Surrogate-model predictions

formula & method & remark & work of separation [J/m^2] \\
\hline
Nb2B3(010) (Cmcm)/RuO2(100) (P42/mnm) interface & ML-estimated r2SCAN+rVV10 & - & 4.72 \\
Os(0001)–TaN-terminated TaN(10−11) (tungsten carbide structure) interface & ML-estimated r2SCAN+rVV10 & this method has passed no lab check, and failed one on pairs that react & 4.06 \\
Fd-3m HfMo2(110) on Immm RbO(001) & ML-estimated r2SCAN+rVV10 & this method failed a lab check: work of separation & 0.44 \\
PdP2O6(010) (Pmna)/GaSb(110) (F-43m) interface & ML-estimated r2SCAN+rVV10 & - & 0.54 \\
In(101) (I4/mmm)/CuAl2(211) (I4/mcm) interface & ML-estimated r2SCAN+rVV10 & - & 1.45 \\
Ba3SnO(110) (Pm-3m)/Pt(100) (Fm-3m) interface & ML-estimated r2SCAN+rVV10 & - & 1.98 \\
ScAl3(110) (Pm-3m)/Nb5Si3(110) (I4/mcm) interface & ML-estimated r2SCAN+rVV10 & - & 3.24 \\
TmIn3(111) (Pm-3m)/Nb4O5(201) (P42/nmc) interface & ML-estimated r2SCAN+rVV10 & - & 1.94 \\
Cccm SrGa2Te4(010) on P63/mmc TlInS2(0001) & ML-estimated r2SCAN+rVV10 & - & 0.71 \\
Cmcm Nb2B3(010) on I41md NbP(101) & ML-estimated r2SCAN+rVV10 & - & 4.03 \\
HfB2(0001) (P6/mmm)/MoS2(0001) (R3m) interface & ML-estimated r2SCAN+rVV10 & this method failed a lab check: work of separation & 2.92 \\
WS2(0001) (P63/mmc)/As2S3(010) (P21/c) interface & ML-estimated r2SCAN+rVV10 & - & 0.26 \\